Estimates, from a fitted model

compound | ML-estimated thermal conductivity [W/(m K)]
Cu3NbLi3.76Se0.24: 31.8
Ce3Al4Se12: 1.03
trigonal GaSnSe3 [P-3]: 1.23
Mn2P2Pt: 9.5
MgZn0.4Co0.6Mo3O8: 4.01
ZrZnSnS5: 1.48
MnSbO3: 3.89
Ga0.09In1.91Se3: 1.11
La2BeIn6S13: 0.90
LaNiSO: 2.87
Sn0.0808Ge0.9292Te: 1.32
Cd0.4Mn0.6Te: 1.63
Dy2SiSe5: 1.06
tetragonal RbAl0.3In0.7Te2 [I4/mcm]: 0.65
MnGd2O4: 2.92
BaSiBiSe [P4/nmm]: 1.35